Estimates, from a fitted model

# ML-estimated volume per atom [Å³]; ML-estimated linear thermal expansion coefficient [10⁻⁶/K]
ClDy2GdSe4: 24.3 14.3
C12Cs2Fe3O18: 15.80 13.0
CCl6La4S: 26.0 15.2
CoAg7C6K2ClO3: 17.29 21.0
F11Hf2NaSr: 13.85 14.6
cesium fluorosulfate: 19.05 35.4
TlH7Si5O2: 15.07 15.8
K2SeH6In10: 22.4 25.7
GaN4SbZn2: 12.49 5.5
CuNi2S3: 15.21 11.8
BaGaO7ScZn3: 12.98 7.3
In3Pt7: 16.65 10.5
Sr2P: 33.8 19.6
V3MoO9: 12.95 10.2
Ba2C6N6NiO6: 12.86 17.2
Gd3NbTe3O4: 20.1 13.3
cesium tetragermanate: 15.53 10.3
Mg6Nb4Pb43: 28.0 23.0
BiCrMnO5 (No. 14): 12.13 8.5
AgF6In2Ni: 14.48 17.4
K7MnH2C4O12F4: 14.25 24.1
O21Sr5Yb8Zn4: 13.09 10.7
Au2CaPb2: 24.7 21.3
RbRhBr6: 31.8 34.0